# Output of a DFT surrogate for possibly hypothetical materials (not first-principles results)

Q: What does ML-r2SCAN+rVV10 with HSE06 band edges give for Sn(100) on BN(0001) (layered boron nitride structure)?
A: The Schottky barrier to the conduction band is 2.94 eV.

Task: estimate the ML-r2SCAN+rVV10 with HSE06 band edges result for NiAl(110) bonded to PbF₂(110).
Answer: Schottky barrier to the conduction band 2.05 eV

Task: estimate the ML-r2SCAN+rVV10 with HSE06 band edges result for Pb(111) bonded to CaWO₄(112).
Answer: Schottky barrier to the conduction band 1.12 eV

Task: estimate the ML-r2SCAN+rVV10 with HSE06 band edges result for Zn(0001) bonded to polar orthorhombic hafnia-type HfO₂(100).
Answer: Schottky barrier to the conduction band 1.45 eV